Machine-learning estimates for known or invented materials (not simulated directly).

We ran ML-DFT (r2SCAN) on the Y-Mg-Cu-Au compound YMgCuAu [Pmn2$_{1}$] and found that its modulus of hydrostatic compression is 79 GPa. We ran ML-DFT (r2SCAN) on Ba$_{2}$Pd$_{6}$ZrSi (barium palladium zirconium silicide) [R-3m] and found that its modulus of hydrostatic compression is 89 GPa. When Ba$_{5}$La$_{5}$AgSbPt [P4$_{2}$mc] is calculated with ML-DFT (r2SCAN), the modulus of hydrostatic compression is 22 GPa. When Ba$_{4}$PF$_{5}$ [Immm] is calculated with ML-DFT (r2SCAN), the modulus of hydrostatic compression is 46 GPa. We ran ML-DFT (r2SCAN) on In3Bi9B4O24 [C2/c] and found that its modulus of hydrostatic compression is 83 GPa. When LaSiRuRh [P3m1] is calculated with ML-DFT (r2SCAN), the modulus of hydrostatic compression is 117 GPa. When LaYClSe [R3m] is calculated with ML-r²SCAN+rVV10, the modulus of hydrostatic compression is 51 GPa. We ran ML-r²SCAN+U on Ba$_{3}$MgCr$_{2}$O$_{9}$ (barium magnesium chromium oxide) [C2] and found that its modulus of hydrostatic compression is 108 GPa. When Sr$_{3}$Y$_{3}$Ge$_{4}$Pt$_{2}$Rh$_{8}$ [Immm] is calculated with ML-DFT (r2SCAN), the modulus of hydrostatic compression is 117 GPa. We ran ML-DFT (r2SCAN) on the Ta-Rh-Ir-Pt compound TaRhIrPt [Pmmm] and found that its modulus of hydrostatic compression is 310 GPa. When C$_{2}$H$_{6}$GeO$_{6}$S [Fddd] is calculated with ML-r²SCAN+U+rVV10, the modulus of hydrostatic compression is 23 GPa. We ran ML-DFT (r2SCAN) on Zr$_{4}$Cu$_{2}$Ge$_{2}$MoPd$_{4}$ [P-31m] and found that its modulus of hydrostatic compression is 162 GPa.